Formula & Functional & Remark & Unrelaxed W$_{sep}$ [J m⁻²] \\
\hline
Pt$_3$Ir/a-HfSiO$_4$ gate stack & ML-r²SCAN & a learned potential made the glass & 0.75 \\
crystalline Mo$_3$NbC$_4$/a-HfO$_2$ gate stack, interfacial oxygen 7 nm⁻² & ML-r²SCAN & a learned potential made the glass & 2.62 \\
crystalline Hf$_3$TaN$_4$/a-Al$_2$O$_3$ gate stack & ML-r²SCAN & a learned potential made the glass & 0.98 \\
SnZr/a-HfSiO$_4$ gate stack & ML-r²SCAN & a learned potential made the glass & 0.81 \\